Estimates, from a fitted model

Each compound, then its ML-estimated band gap E_g [electronvolts]
KBa0.9Sr0.1B5O9 = 4.14
Ca0.92Mn0.08Cl2 = 6.06
Zr1.767Nb0.093CuS4 = 1.06
Nd0.95La0.05CrO3 = 3.09
TiCo0.71Ni0.29S3 = 0.23
Al1.6Nd0.4O3 = 6.40
K2IrO3 = 0.36
Na1.98Li0.02Te = 2.43
AlGaS3 = 3.40
Ga2GeNa2Se6 (Fdd2) = 2.56
Bi2SF4 = 3.19
BaBiBrO2 = 3.48
Ga3As2.5P0.5 = 1.62
Cs2LiInBr6 = 3.75
CdSb6S8Br4 = 1.99
K2CdBiClO3 = 3.01
Sr0.4Ca0.6S = 4.34
MnAsO = 1.44
ScCl3O9 = 6.59
Cr4GeSe7 (Pc, No. 7) = 0.81
Zn2C0.74B0.26S = 2.41
LiSc(SO3)2 = 5.76
Pd(BrO3)2 = 1.83
ZnCu2Sn0.16Ge0.84Se4 = 1.28
LiB1.2Si1.8 = 1.06
Be(NbO3)2 = 3.65
SbBrO = 2.99
As0.03Sb0.97Zn = 0.57
RbCoO2 (Cmce) = 1.31
Rb3GeSe3 = 2.49
CsPb2Cl0.8Br4.2 = 3.78
Cs2ZnSn3S8 = 2.77